In0.25Ga0.75Sb/GaAs0.6875P0.3125 on InP(001) / ML-HSE06 + spin-orbit coupling (remark: this method failed a lab check) / conduction band offset of GaAs0.6875P0.3125 with respect to In0.25Ga0.75Sb: -0.33 eV
junction between Ge0.0625Si0.9375 and AlP0.75As0.25 grown on Si0.25Ge0.75(001) / ML-HSE06 + spin-orbit coupling (remark: this method failed a lab check) / conduction band offset of AlAs0.25P0.75 with respect to Si0.9375Ge0.0625: 0.28 eV
junction between Ga0.875Al0.125N and Al0.625In0.375N grown on AlN(0001) / ML-HSE06 + spin-orbit coupling (remark: this method failed a lab check) / conduction band offset of In0.375Al0.625N with respect to Al0.125Ga0.875N: -0.66 eV
junction between InP0.3125As0.6875 and Zn0.3125Cd0.6875Se0.875Te0.125 grown on InP(001) / ML-HSE06 + spin-orbit coupling (remark: this method failed a lab check) / conduction band offset of Zn0.3125Cd0.6875Se0.875Te0.125 with respect to InAs0.6875P0.3125: 0.21 eV
junction between Al0.375Ga0.625As0.4375P0.5625 and InSb0.0625As0.9375 grown on AlAs0.6Sb0.4(001) / ML-HSE06 + spin-orbit coupling (remark: this method failed a lab check) / conduction band offset of InAs0.9375Sb0.0625 with respect to Al0.375Ga0.625As0.4375P0.5625: -0.70 eV
junction between Al0.125In0.875As and Ga0.75In0.25P grown on GaAs(001) / ML-HSE06 + spin-orbit coupling (remark: this method failed a lab check) / conduction band offset of In0.25Ga0.75P with respect to In0.875Al0.125As: 0.67 eV
junction between AlSb0.625As0.375 and In0.125Al0.375Ga0.5As grown on GaAs(110) / ML-HSE06 + spin-orbit coupling (remark: this method failed a lab check) / conduction band offset of In0.125Al0.375Ga0.5As with respect to AlAs0.375Sb0.625: 0.41 eV
junction between Al0.625In0.375P and GaSb0.4375As0.5625 grown on InP(110) / ML-HSE06 + spin-orbit coupling (remark: this method failed a lab check) / conduction band offset of GaAs0.5625Sb0.4375 with respect to In0.375Al0.625P: -0.13 eV